These calculated values have been blurred a little, so none is exact.

Based on approximate HSE06, the binding energy Eb (energy released on pairing) for neutral pair from neutral constituents for a F–B defect pair (FO–BSi) in sinoite (Si₂N₂O) (remark: the host may rearrange around F_O(0)) is estimated at 6.84 eV.
For a F–Mg defect pair (Fᵢ–Mg_Si) in alpha-quartz SiO₂ (remark: Mg_Si–F_i(-1) can rearrange into a lower defect; Mg_Si–F_i can rearrange into a lower defect), the ε(−1/−2) − Ev at the approximate PBE0 level of theory is 3.8 eV.
Property: metastable ε(+4/+3) − Ev; system: a N–N defect pair (Nᵢ–Nᵢ) in monoclinic HfO₂ (P2₁/c, monoclinic); approximate HSE06 value: 1.4 eV.
For Si₀.₆₂₅Ge₀.₃₇₅/Si₀.₃₄₃₇₅Ge₀.₆₅₆₂₅ grown on Ge(001), the conduction band offset (Si₀.₃₄₃₇₅Ge₀.₆₅₆₂₅ relative to Si₀.₆₂₅Ge₀.₃₇₅) at the approximate HSE06+SOC level of theory is about 0.62 eV.
The approximate HSE06 result for the binding energy Eb (energy released on pairing) for neutral pair from neutral constituents of a Ga–Ga defect pair (GaSn–GaSn) in tetragonal rutile SnO₂ is 0.2 eV.
Density functional theory with approximate HSE06+SOC puts the segregation energy ΔE_seg vs. bulk for the Si/amorphous Ti₀.₅₀Si₀.₅₀ interface (sample 4) with C in place of Si at site 3 of layer 1 (neighboring atoms: 2 Ti and 3 Si) at about -0.6 eV.
The metastable ε(+2/+1) − Ev that approximate HSE06 assigns to a Cl–Cl defect pair (ClS–ClS) in zinc blende ZnS (F4̄3m, cubic) is about 2.82 eV.
According to approximate LDA (Quantum ESPRESSO, on a learned potential's structure, mesh ang: 32), the ΔE_seg per defect for the Ru(101̄5) GB with S_i at site 1 equals about -1.72 eV.
For reference, the approximate r2SCAN unrelaxed work of adhesion for the interface between largely disordered LaPt and a-Al₂O₃, interfacial oxygen 4.5 nm⁻² (remark: a learned potential made the glass) is about 2.91 J/m².
Evaluating the ε(+2/+1) − Ev for F on O's site next to W on Hf's site in HfZrO4 (Pc, an ordered alloy) with approximate PBE0 gives 3.6 eV.
Result for a Mg–B defect pair (MgB–BN) in h-BN, approximate HSE06 level, metastable ε(−1/−2) − Ev: about 4.75 eV.
Property: Gibbs energy of GB segregation; system: Hg solute in hcp Co at 500 K; approximate r2SCAN value: -0.2 eV.
For AlN on (0001) GaN with Te substitution for N at the interface (at a coverage of 2.85 × 10¹⁴ atoms cm⁻²), the ΔE (substituting for N in GaN atomic layer 2, relative to the main interface site) expected from approximate r2SCAN is about 0.23 eV.
We consider a vacancy–Ge defect pair (VO–GeAl) in alpha-Al₂O₃ (remark: Ge_Al–v_O can rearrange into a lower defect), for which the approximate PBE0 ε(+1/0) − Ev is about 6.02 eV.
Density functional theory with approximate PBE0 puts the ε(+2/+1) − Ev for an O–Si defect pair (Oᵢ–Si_Ga) in ZnGaInO₄ (P2/m, monoclinic, ordered mixed crystal) at 1.08 eV.
The ε(0/−1) − Ev that approximate HSE06 assigns to Si on C's site next to vanadium (V, which isn't a vacancy) on Si's site in 4H-SiC (P63mc) is 2.15 eV.
The value we adopt for the approximate r²SCAN+rVV10 interface separation energy of I4₁md niobium arsenide (001) grown on Pm3̄m YPd₃ (110) is 4.3 J/m².
